Machine-learning estimates, not calculations

crystal; symmetry; system; theory; result
θ-Al2O3; -; +1 state of interstitially diffusing F; estimated r2SCAN; migration barrier 1.31 eV
AlN; -; Li substituting Al and migrating via a Al vacancy [-5], wurtzite; surrogate r2SCAN; long-range migration barrier 2.11 eV
zinc-blende InP; -; interstitial Mo, q = +4; ML-predicted r2SCAN; migration energy 1.76 eV
GaP (gallium(III) phosphide); -; vanadium hopping between interstitial positions, q=0; ML-estimated r2SCAN; migration barrier 1.15 eV
hexagonal La2O3; -; -3 state of substitutional Nb on the La sublattice diffusing with a La vacancy; ML-predicted r2SCAN; diffusion barrier 1.91 eV
SiC; -; interstitial Nb atoms with charge +2, 3C; ML-predicted r2SCAN; migration barrier 2.15 eV
AlAs; -; +4 state of Mo interstitial, zinc-blende; ML-predicted HSE06; migration energy 1.94 eV
Cu; Fm-3m; zinc hopping via vacancies, fcc, on Cu's site, paired with a vacancy of Cu; surrogate r2SCAN; migration barrier 0.83 eV